Approximate values: calculated results with some random noise added.

The short answer is that the approximate r²SCAN+rVV10 rigid work of separation for ML GaS/Mo(110) is about 1.18 J m-2.
[approximate r²SCAN+rVV10] The rigid work of separation for ML WSSe (S side down)/IrTe2 is about 0.84 J m-2.
For HfMo on amorphous SiO2 (remark: a learned potential made the glass), we find the approximate r²SCAN unrelaxed work of adhesion to be 3.55 J m-2.
This section concerns crystalline CdNb on amorphous HfO2 (remark: a learned potential made the glass), whose unrelaxed work of adhesion in approximate r²SCAN is about 1.60 J m-2.
Result for a-ZrO2 with an Au3Ni overlayer (remark: a learned potential made the glass), approximate r²SCAN level, unrelaxed work of adhesion: 1.61 J m-2.
Result for Ta3Ca on amorphous HfO2 (remark: a learned potential made the glass), approximate r²SCAN level, unrelaxed work of adhesion: about 2.68 J m-2.
For a-HfO2 with a crystalline Ru3Ir overlayer, with 2 interfacial O atoms per nm² (remark: a learned potential made the glass), approximate r²SCAN gives the unrelaxed work of adhesion as about 2.1 J m-2.
Going by approximate r²SCAN, the unrelaxed work of adhesion for a-SiO2 with an Ag3In overlayer (remark: a learned potential made the glass) should be about 0.1 J m-2.
For ML SnSe/ZrC(100) (remark: the sheet didn't stay whole), approximate r²SCAN+rVV10 gives the rigid work of separation as about 1.0 J m-2.
For crystalline NbC on amorphous ZrO2 (remark: a learned potential made the glass), the unrelaxed work of adhesion expected from approximate r²SCAN is about 2.0 J m-2.
If you need the rigid work of separation for ML WSSe (S side down)/Au(111), approximate r²SCAN+rVV10 gives 0.8 J m-2.
When a-HfO2 with a crystalline MoTaC2 overlayer, with 7 interfacial O atoms per nm² (remark: a learned potential made the glass) is treated with approximate r²SCAN, the unrelaxed work of adhesion is 3.00 J m-2.
Q: What is the approximate r²SCAN+rVV10 rigid work of separation for ML SnO/TaN(110) (remark: the sheet didn't stay whole)? A: about 1.70 J m-2.
For reference, the approximate r²SCAN unrelaxed work of adhesion for a-ZrO2 with a crystalline W3HfN4 overlayer (remark: a learned potential made the glass) is 1.42 J m-2.
